Approximate values from a learned model:

Calculations on the Sb_Sc–Sc_Sb double antisite in Sc5Sb3Te (P63/mcm, no. 193) (charge: 0) with ML-r2SCAN yield a site-exchange energy for two neighboring atoms of 4.33 eV.

With ML-r2SCAN, we obtain for Tl and C on each other's sites in Ti15Tl7W4C12 (P4/nmm) (charge: 0) a site-exchange energy for two neighboring atoms of 4.93 eV.